Y2CrS4 (space group Pnma) by ML-r2SCAN+rVV10 and HSE06 -> refractive index (RI) 2.46
C<sub>14</sub>H<sub>15</sub>Cl<sub>2</sub>N<sub>3</sub>Co (space group No. 2) by ML-r2SCAN+rVV10 shifted to the HSE06 gap -> theoretical maximum power conversion efficiency of a 0.5 μm thick solar cell from direct absorption 0.1 %